Estimated by a model fitted to DFT

Q: What does ML-estimated r2SCAN+rVV10 give for Nb₅Se₄(110)/MnPd(110)?
A: The work of separation is 1.77 J/m².

Q: What does ML-estimated r2SCAN+rVV10 give for Pr(0001)/WN(0001)?
A: The work of separation is 4.38 J/m².